Approximate values from a learned model for materials that may not exist (not first-principles results):

an ML model of the study of a defect (r²SCAN, against HSE06's band edges) gives Li_Be in MgBeSiGeAs4 (space group I-4, No. 82) (remark: further charges may be stable) a formation energy of the defect with the Fermi level at mid-gap, under growth conditions that favour it of 0.43 eV.

ML-r²SCAN gives Ac2Pd5Au (space group P4/mmm, No. 123) an enthalpy of formation of -0.74 eV/atom.